Machine-learning estimates, not calculations

crystal  functional  work of separation [J/m²]
Ti₅Si₄ (001) with a TmAu (100) overlayer  ML-estimated r2SCAN+rVV10  3.1